Calculated results with some random noise added

Y2O3 (yttrium sesquioxide) (space group Ia-3), In interstitial migration, bixbyite, q=+1
functional: approximate DFT (r2SCAN)
migration energy (Em) for three-dimensional transport: 1.12 eV

beta-trisilicon tetranitride, pair made of Si-site C and Si-site B
functional: approximate hybrid DFT (HSE06)
(−/0) defect level above the top of the valence band: 1.35 eV

alpha-quartz SiO2 (space group P3221), As on Si's site next to interstitial F
functional: approximate hybrid DFT (HSE06)
remark: F_i can rearrange into a lower defect
binding energy (neutral pair from neutral constituents, energy cost of separating the pair): 4.43 eV

baddeleyite-type hafnium(IV) oxide, pair made of Hf-site Nb and Hf-site La
functional: approximate hybrid DFT (HSE06)
binding energy (La_Hf^× + Nb_Hf^• -> (La_Hf-Nb_Hf)^•, energy cost of separating the pair): 0.02 eV

AlN (aluminium nitride), pair made of Al-site Sc and Al-site Mg
functional: approximate hybrid DFT (HSE06)
binding energy (Mg_Al^× + Sc_Al^× -> (Mg_Al-Sc_Al)^×, energy cost of separating the pair): 0.12 eV

Ge (germanium), pair made of P on a lattice site and P on a lattice site
functional: approximate hybrid DFT (HSE06)
binding energy (P_Ge^• + P_Ge^• + e⁻ -> (P_Ge-P_Ge)^•, energy cost of separating the pair): -0.11 eV

zinc-blende SiGe (space group F-43m), C on Si's site next to interstitial H, an ordered alloy
functional: approximate hybrid DFT (HSE06)
remark: C_Si–H_i(-1) can rearrange into a lower defect; C_Si–H_i can rearrange into a lower defect; C_Si(0) can rearrange into a lower defect
binding energy (C_Si^× + H_i′ -> (C_Si-H_i)′, energy cost of separating the pair): 0.8 eV

α-aluminum(III) oxide (space group R-3c), pair made of O-site F and O-site C
functional: approximate hybrid DFT (HSE06)
(2+/3+) defect level above the top of the valence band: 2.22 eV

GaN (gallium mononitride), pair made of interstitial N and Ga-site B
functional: approximate hybrid DFT (HSE06)
binding energy (EF at the CBM, energy cost of separating the pair): 1.87 eV

C (space group Fd-3m), S on C's site next to Sn on C's site
functional: approximate hybrid DFT (HSE06)
remark: S_C–Sn_C(-1) has rearranged away from the named sites; the host may rearrange around S_C–Sn_C(-1); S_C–Sn_C(-1) may not be converged; S_C–Sn_C(-2) has rearranged away from the named sites; the host may rearrange around S_C–Sn_C(-2); S_C–Sn_C(-2) may not be converged
(2−/−) defect level above the top of the valence band: 4.94 eV

BeO (space group P63mc), La migration by the interstitial mechanism, wurtzite, charge +3
functional: approximate DFT (r2SCAN)
migration energy (Em) for three-dimensional transport: 2.83 eV

α-calcium difluoride, pair made of the H interstitial and a F-site vacancy
functional: approximate hybrid DFT (HSE06)
remark: the atom fills the vacancy; at or just beyond a band edge in HSE06
(2−/0) defect level above the top of the valence band: 9.27 eV

ZnS (space group F-43m), Be migration by the vacancy mechanism, zinc-blende, on Zn's site, paired with a vacancy of Zn, charge -2
functional: approximate DFT (r2SCAN)
migration energy (Em) for three-dimensional transport: 1.96 eV

GaAs (gallium monoarsenide), pair made of As-site C and an As-on-Ga antisite
functional: approximate hybrid DFT (HSE06)
(0/+) defect level above the top of the valence band: 1.02 eV

InP (indium monophosphide), pair made of a P-site vacancy and P-site N
functional: approximate hybrid DFT (HSE06)
binding energy (N_P^× + V_P^• -> (N_P-V_P)^•, energy cost of separating the pair): 0.29 eV

Si (elemental silicon), pair made of P on a lattice site and Au on a lattice site
functional: approximate hybrid DFT (HSE06)
binding energy (Au_Si′ + P_Si^• -> (Au_Si-P_Si)^×, energy cost of separating the pair): 1.06 eV

β-Ga2O3 (space group C2/m), Ca on Ga's site next to Sn on Ga's site
functional: approximate hybrid DFT (HSE06)
binding energy (Ca_Ga′ + Sn_Ga^• -> (Ca_Ga-Sn_Ga)^×, energy cost of separating the pair): 0.73 eV

BN (boron nitride) (space group P6_3/mmc), Au interstitial migration, hexagonal, q=+1
functional: approximate hybrid DFT (HSE06)
migration energy in the (0 0 1) plane: 0.09 eV

4H-carborundum, pair made of the O interstitial and Si-site Al
functional: approximate hybrid DFT (HSE06)
binding energy (Al_Si′ + O_i^× -> (Al_Si-O_i)′, energy cost of separating the pair): 0.27 eV

HfZrO4 (hafnium zirconate) (space group Pc), pair made of Hf-site Mg and Hf-site Mg, long-range-ordered alloy
functional: approximate hybrid DFT (HSE06)
remark: the host may rearrange around Mg_Hf–Mg_Hf(0); the host may rearrange around Mg_Hf(0)
binding energy (neutral pair from neutral constituents, energy cost of separating the pair): 1.61 eV

CuAu-I ordered InGaAs2 (space group P-4m2), pair made of In-site Sn and In-site Si, long-range-ordered alloy
functional: approximate hybrid DFT (HSE06)
binding energy (neutral pair from neutral constituents, energy cost of separating the pair): 0.4 eV

ZrSiO4 (zirconium(IV) silicate) (space group I4_1/amd), pair made of the H interstitial and Zr-site La
functional: approximate hybrid DFT (HSE06)
(0/2+) defect level above the top of the valence band: 0.06 eV

wurtzite ZnO (space group P63mc), F on O's site next to Sn on Zn's site
functional: approximate hybrid DFT (HSE06)
binding energy (neutral pair from neutral constituents, energy cost of separating the pair): 1.06 eV

anatase (titanium(IV) oxide), pair made of the H interstitial and Ti-site Mg
functional: approximate hybrid DFT (HSE06)
remark: the host may rearrange around Mg_Ti–H_i(+2); the host may rearrange around Mg_Ti(+1)
binding energy (Mg_Ti^• + H_i^• -> (Mg_Ti-H_i)^••, energy cost of separating the pair): 0.29 eV